Predictions of a model fitted to DFT for known or invented materials (not calculations).

[ML-DFT (r2SCAN)] cubic CuRhRuGe in F4̄3m: calculated density = 10.8 g/cm³
[ML-hybrid DFT (HSE06)] orthorhombic VAl₂TeO₈ in Cmmm: index of refraction (n) = 2.09
[ML-r2SCAN+SOC] trigonal IrNaCs₂Cl₆ in P3̄m1: r²SCAN energy gap with spin-orbit interaction = 2.19 eV
[ML-DFT (r2SCAN)] hexagonal Ga₃Hf₁₀Sb₃ in P6̄2m: figure of merit ρλ along the optimal transport axis = 18.6 ×10⁻¹⁶ Ω m²
[ML-DFT (r2SCAN)] monoclinic Ni₂AlMo in P2₁/m: minimum plasma frequency = 2.75 eV
[ML-DFT (r2SCAN)] orthorhombic SrCP₂ in Cmcm: cohesive energy per atom = 4.57 eV per atom
[ML-DFT (r2SCAN)] La2Rh2PtSi3 in Amm2: Pugh's ductility index (B/G) = 1.98
[ML-DFT (r2SCAN)] monoclinic Na₄Y₆Si₃NiSe₁₈ in Cm: electron effective mass along the c axis = 3.7 m_e
[ML-r2SCAN+rVV10 shifted to the HSE06 gap] monoclinic AuSiTe₂ in P2: birefringence at 589 nm = 0.95
[ML-DFT (r2SCAN)] tetragonal MnAlGa in I4mm: Fermi-level density of states g(EF) in the presence of SOC = 0.420 per eV per atom
[ML-r2SCAN with HSE06's shift] glassy Sn₀.₆₆Zn₀.₂₂Ge₀.₁₂O₁.₇₈ (remark: a learned potential made the glass; this method failed a lab check): index of refraction at 633 nm = 2.041
[ML-r2SCAN shifted to the HSE06 gap] hexagonal NV₃O₁₂Te₂ in P6₃: real part of the refractive index at 589 nm with the electric field perpendicular to c = 2.38
[ML-r2SCAN+rVV10] BrN4O7F7 in R3: mh (∥ ab) = 18.6 m_e
[ML-r2SCAN+U] rhombohedral Pd₃FeNb₃Y₂O₁₈ in R3̄m: magnetic transition temperature (MFA) = 16.6 K
[ML-DFT (r2SCAN)] NP2 in C2/c: stabilisation energy of the hole polaron = 9.2 meV
[ML-DFT (r2SCAN)] melt-quenched amorphous Ga₂Ge₁₅Ta₈₃ (remark: a learned potential made the glass): average number of nearest neighbors per atom = 12.4